Machine-learning estimates, not calculations

SiC [P63mc], mobile interstitial Lu carrying total charge +3, 4H / ML-predicted r2SCAN / migration barrier 2.25 eV